Machine-learning estimates, not calculations

ML-estimated HSE06 run on wurtzite GaN, Br on N's site next to Hf on Ga's site finished: binding energy at E_F = the valence band's top = -1.09 eV